Estimates for ideal, clean interfaces

At the estimated r2SCAN+rVV10 level, niobium(110) [Im-3m] on top of ditantalum boride (001) [I4/mcm] shows a W_sep of 5.01 J m⁻².
At the estimated r2SCAN+rVV10 level, Hf2Te(001) [C2/m] on top of bismuth oxysulfide (021) [Pnnm] (remark: this method failed a lab check: work of separation) shows a W_sep of 0.91 J m⁻².
According to estimated r2SCAN+rVV10, zirconium dodecaboride (111) [Fm-3m] on top of TiW(111) [Fd-3m] [bcc (111)] has a W_sep of 5.71 J m⁻².
According to estimated r2SCAN+rVV10, NbIr3(100) [Pm-3m] on top of iron monoboride (210) [Pnma] has a W_sep of 5.41 J m⁻².